Estimates for ideal, clean interfaces

1. tetragonal Zr$_{2}$Ni(101) deposited on bcc Cs(110): ML-estimated r2SCAN+rVV10 work of interfacial separation 0.7 J/m^2
2. trigonal Sb$_{2}$Te(0001) deposited on cubic Si(110): ML-estimated r2SCAN+rVV10 (remark: this method failed a lab check: work of separation) work of interfacial separation 1 J/m^2